Crystal	Symmetry	Functional	Width of hyperbolic range [eV]
Zr3InGaNiAs3	C2/m	ML-r²SCAN	0.000
YRhP	P-62m	ML-r²SCAN	0.000
Hf6Zn5Al	R-3	ML-r²SCAN	0.000
Cu5S	Cmmm	ML-r²SCAN	0.000
Sr4La4ScNi2Ru2	Cmcm	ML-r²SCAN	0.000
TiNb3Ir2H2	P3m1	ML-r²SCAN	0.000
OsRuPd2	C2/m	ML-r²SCAN	0.000
Sr3Pd2Ag7	R-3m	ML-r²SCAN	0.000
Ba3Ga3Ni4Pd8Au6	Immm	ML-r²SCAN	0.000
Ta3Ti3SN5	C2/c	ML-r²SCAN	0.000
Ni6As	R-3m	ML-r²SCAN	0.000
RuCd2Sb	P42/mnm	ML-r²SCAN	0.000
Ti4SnGeC2	P-6m2	ML-r²SCAN	0.000
NiW14Mo	P-6m2	ML-r²SCAN	0.000
Mg4PdBi	C2/c	ML-r²SCAN	0.000
La2In2GaIr4Au	C2/m	ML-r²SCAN	0.000
Y2Sr2Zn3Au5	P-6m2	ML-r²SCAN	0.000
Ti8B8AsN3	R-3m	ML-r²SCAN	0.000
Pd5As3	Pnma	ML-r2SCAN+rVV10	0.000
YNi6Si	P4/mmm	ML-r²SCAN	0.000
ScNb2	I4/mmm	ML-r²SCAN	0.000
Cu2Ga3Mg	P-4m2	ML-r²SCAN	0.000
Ag3As2	P2/m	ML-r2SCAN+rVV10	0.000
CaAuIn5	P4/mmm	ML-r²SCAN	0.000